Properties predicted by machine learning (not calculations):

hafnium molybdenum oxide HfMo4O (C2/c, No. 15), (10-1)-oriented surface
functional: ML-r²SCAN+rVV10
work function: 3.94 eV

(100)-oriented Sc4TaAlAg3Au2 surface (Fdd2, No. 43)
functional: ML-DFT (r2SCAN)
work function: 3.84 eV